These calculated values have been blurred a little, so none is exact

Calculations on O on C's site next to S on C's site in 4H-SiC [P63mc] with approximate hybrid DFT (HSE06) yield a pair binding energy for O_C^{0} + S_C^{2+} → (O_C-S_C)^{2+} (positive = bound) of 1.37 eV.